BaAl4Se7 (space group P-3m1) was studied in ML-HSE06+D3, where its predicted band gap equals 2.6 eV.
Within ML-DFT (r2SCAN), Na6WO4(O2)2 (space group P31m) is found to have a formation energy of -1.7 eV per atom.